Surrogate-model predictions

Q: What does ML-estimated HSE06 give for a vacancy on the O site paired with a Cr interstitial in HfO2 [Pca21]?
A: The binding energy of the -2 complex is 1.51 eV.

Q: What does estimated HSE06 give for the S-on-C substitution in the first coordination shell of As at a site normally held by Si in 4H-SiC [P63mc]?
A: The binding energy (positive if they attract) (between neutral defects) is 1.05 eV.

Task: estimate the estimated HSE06 result for the B_Al-F_i pair in alpha-Al2O3 [R-3c].
Answer: binding energy (positive if they attract) (B_Al(+1) + F_i(+1) → B_Al–F_i(+2)) 0.84 eV

Task: estimate the ML-predicted HSE06 result for the 1NN complex of a vacancy left by a missing N atom with a vacancy left by a missing N atom in wurtzite AlN.
Answer: defect-pair binding energy for v_N(-1) + v_N(-1) → v_N–v_N(-2) 0.97 eV

Task: estimate the estimated HSE06 result for O on P's site next to a vacancy of P in zinc-blende InP.
Answer: binding energy (positive if they attract) (Fermi level at mid-gap) 0.16 eV

Q: What does estimated HSE06 give for a chromium atom at an interstitial site beside strontium replacing a gallium atom in wurtzite GaN [P63mc] (remark: shallow levels aren't counted)?
A: The +2/+1 level, VBM-referenced is 1.17 eV.

Q: What does ML-r2SCAN give for Hf_B with a neighbouring V_B with charge +1 in BAs (zinc-blende)?
A: The migration enthalpy is 3.82 eV.

Q: What does ML-predicted HSE06 give for Hf replacing a Ga atom next to I in place of one O atom in monoclinic Ga2O3?
A: The defect-pair binding energy for Hf_Ga(+1) + I_O(+2) → Hf_Ga–I_O(+3) is -0.93 eV.

Q: What does estimated HSE06 give for Nb on La's site next to interstitial K in hexagonal La2O3 [P-3m1] (remark: shallow levels aren't counted)?
A: The position of the +2/+1 level above the VBM is 3.77 eV.

Q: What does ML-estimated HSE06 give for C_N bound to a nearest-neighbour N vacancy with charge +2 in β-Si3N4?
A: The diffusion barrier is 4.12 eV.

Q: What does estimated HSE06 give for beryllium on the titanium site next to substitutional magnesium on the titanium sublattice in rutile TiO2 (remark: shallow levels aren't counted)?
A: The -2/-4 charge-state transition energy above the VBM is 0.91 eV.

Q: What does ML-HSE06 give for the P-on-O substitution and Cu at an interstitial site side by side in hafnon (HfSiO4)?
A: The binding energy (positive if they attract) (P_O(-1) + Cu_i(+1) → P_O–Cu_i(0)) is 1.51 eV.